ML estimates for known or invented materials (not calculations).

formula  symmetry  system  functional  result
BaLa$_2$Al$_2$Cu$_2$  I$\bar{4}$m2  -  ML-DFT (r2SCAN)  ε$_2$ at 0.5 eV excluding the intraband (Drude) term 51
Cd3As2O6  Pbam  at 300 K  ML-DFT (r2SCAN)  heat-capacity-weighted phonon–phonon linewidth in per cent of frequency 4.69
thermessaite (K$_2$Al(SO$_4$)F$_3$)  -  -  ML-DFT (r2SCAN)  total magnetic moment per atom 0.000 μB per atom
YRhLa$_5$  P4/mmm  -  ML-DFT (r2SCAN)  crystallographic density D$_x$ 6.22 g cm⁻³
Sr3Al2P4  C2/c  at 300 K  ML-DFT (r2SCAN)  four-phonon percentage of the total scattering rate of heat-carrying phonons 6.7
Y2Ti6Al4Cu9Ni2  P3m1  -  ML-DFT (r2SCAN)  resistivity–mean free path product along the worst axis 67 ×10⁻¹⁶ Ω m²
Ba$_2$CaSe$_3$  C2/c  -  ML-r2SCAN+rVV10  energy separation ΔE to the next valence band 0.004 eV
Sr3Tl4ZnIn4  F-43m  -  ML-r2SCAN+rVV10  modulus of elasticity 35.2 GPa
VTcCuNi  Pmmm  -  ML-DFT (r2SCAN)  spin polarization of the current -9 %
LaPd$_2$GeAs  I4/mmm  -  ML-DFT (r2SCAN)  C$_{11}$ 174 GPa
Nd2V2Ga  Immm  -  ML-DFT (r2SCAN)  modulus of elasticity 73 GPa
MnSnTe$_4$  P$\bar{3}$m1  -  ML-r2SCAN+rVV10  solar absorptance at zero transmittance 48.4 %